Approximate values: calculated results with some random noise added.

Q: What is the approximate r2SCAN+rVV10 with HSE06 band edges band offset VBM(film) − VBM(substrate) for a defect chalcopyrite ZnAl2Te4(100)/tetragonal AlGaAs2(100) [zincblende (110)] junction? A: -0.44 eV.
What does approximate r²SCAN give for the E(d = 4.17 Å) − E(nearest pair) for q = -3 (lowest found) of carbon incorporated on the oxygen sublattice next to lanthanum incorporated on the zirconium sublattice in ordered Hf0.5Zr0.5O2 (Pc, ordered arrangement of the alloy atoms)? about -0.51 eV.
When a β-(Al0.125Ga0.875)2O3/β-AlIn0.25Ga0.75O3 heterostructure (substrate: β-AlIn0.25Ga0.75O3(−201)) (remark: this method failed a lab check: barrier for holes) is treated with approximate dielectric-dependent hybrid + SOC, the band offset VBM(first layer) − VBM(second layer) is -0.10 eV.
Using approximate r²SCAN, we find that the (4+/5+) level relative to the valence band maximum for carbon incorporated on the aluminum sublattice next to carbon incorporated on the oxygen sublattice in α-aluminium oxide (R-3c) (remark: C_Al–C_O(+5) may not be converged; the host may rearrange around C_Al–C_O(+4); the host may rearrange around C_Al–C_O(+5); a level of C_Al–C_O may be missing) is 0.61 eV.
Turning to a hydrogen interstitial defect next to a nitrogen interstitial in wurtzite aluminium nitride (P63mc), the approximate HSE metastable (2−/−) level's depth below the conduction band minimum amounts to 2.34 eV.
Entry for the aluminum impurity occupying silicon site 1 in plane 3, surrounded by 4 Si, at an amorphous Mo0.33Si0.67 contact on silicon (sample 1): approximate r2SCAN (VASP, relaxed) impurity segregation energy from the bulk = about -0.39 eV.
Note on O on N's site next to S on N's site in wurtzite AlN (P63mc): binding energy for neutral pair from neutral constituents (positive = bound) with approximate HSE is 1.38 eV.
We consider Br_i migration in bulk 2H-molybdenum(IV) sulfide (q = -1) (remark: r2SCAN's barrier changed by -0.31 eV from the smaller supercell to the larger, so it may not be converged in the cell's size), for which the approximate r²SCAN migration energy in the (0 0 1) plane is 0.9 eV.
For germanium incorporated on the silicon sublattice next to a silicon vacancy in low quartz (silicon dioxide) (remark: Ge_Si–v_Si(-4) has rearranged away from the named sites; Ge_Si–v_Si(-4) may not be converged; Ge_Si–v_Si can rearrange into a lower defect; v_Si(-4) may not be converged), approximate HSE gives the binding energy for (Ge_Si-V_Si) (q = -4) formed from Ge_Si (q = 0) + V_Si (q = -4) (positive = bound) as about 0.65 eV.
What does approximate HSE give for the binding energy for neutral pair from neutral constituents (positive = bound) of Cl on S's site next to Ti on Mo's site in 2H-MoS2 (P63/mmc)? about 1.53 eV.
With the approximate r²SCAN functional, the most negative segregation energy for Co in Ni at 400 K works out to about -0.03 eV.
The approximate r²SCAN number for the (4+/6+) level relative to the valence band maximum of gallium incorporated on the zirconium sublattice next to nitrogen incorporated on the oxygen sublattice in monoclinic zirconium oxide (P21/c) (remark: Ga_Zr–N_O(+6) may not be converged) is -0.6 eV.
Evaluating the segregation energy per defect for the 2-fold supercell of a Σ3(111) tungsten boundary whose tight-site atom is replaced by S with approximate r²SCAN gives about -3.0 eV.
The value we adopt for the approximate r2SCAN+rVV10 separation work of Be(0001) on top of Sc-terminated ScB2(0001) is about 3.81 J/m^2.
